Crystal; Space group; Case; Functional; Remark; Result
Fd-3m ZrMo2(111) on R-3m CaCN2(11-20); -; -; ML-r2SCAN+rVV10; this method failed a lab check; separation work 1.76 J/m²
TcCoLi2O6; Fm-3m; V(O) migration, ion charge: -2, path: the easiest; ML-r2SCAN+U on a learned potential's paths; -; migration barrier Em 1.09 eV
Ag on 6H-SiC (000-1); -; -; ML-r2SCAN meta-GGA; -; specific interface energy γi 2.08 J/m²
UScRa2O6; Fm-3m; -; ML-r2SCAN meta-GGA; -; electronic contribution to the dielectric constant from r2SCAN 4.60
Al2Ga4Sc3; C2/m; -; ML-r2SCAN meta-GGA; -; heat of formation -0.59 eV per atom
Ba3Nb/a-Al2O3 gate stack, with 2 interfacial O atoms per nm²; -; -; ML-r2SCAN meta-GGA; "a learned potential made the glass; this method failed a lab check"; Φm,eff 3.09 eV
Na3NbFe3Se7; R-3; (01-12) surface, from the bulk band edges; ML-r2SCAN+rVV10; -; ionization potential 4.86 eV
InAs; P21/c; F on In's site, in the growth that favours it most; ML-r2SCAN+rVV10 with HSE06 band edges; further charges may be stable; formation energy for EF in the middle of the band gap 1.93 eV
Si0.125Ge0.875/In0.375Al0.625As heterostructure on a (001) Si0.625Ge0.375 substrate; -; -; ML-HSE06 with spin–orbit coupling; this method failed a lab check; CBO (In0.375Al0.625As relative to Si0.125Ge0.875) -0.01 eV
Tm5NiPb3; P63/mcm; (10-10) surface; ML-r2SCAN meta-GGA; -; vacuum work function 4.19 eV
Au3Ag9Ga5; R3m; -; ML-r2SCAN meta-GGA; -; shear modulus 22.1 GPa
amorphous As41Ge22Se37; -; -; ML-r2SCAN+rVV10; a learned potential made the glass; Young modulus 23.6 GPa